{"formula": "CsSe₃SiTl", "sg": "C2/m", "xc": "ML-r2SCAN+rVV10", "E_f [eV/atom]": -0.87}